# Properties predicted by machine learning for materials that may not exist (not simulated directly)

Sc (P63/mmc), dilute W solute by ML-DFT (r2SCAN) -> solution energy referenced to the solute's elemental chemical potential 1.3 eV
cubic palladium diarsenide (111)/cubic TiIr3(111) interface by ML-r2SCAN+rVV10 (remark: this method failed a lab check) -> work of interfacial separation 3.4 J m⁻²
Hf4CrAl3 (P4/mmm) by ML-DFT (r2SCAN) -> bulk elastic modulus 120 GPa
LaPaTe4(20-25) slab (R-3m) by ML-r2SCAN+rVV10 -> ionization potential (IP) 5.2 eV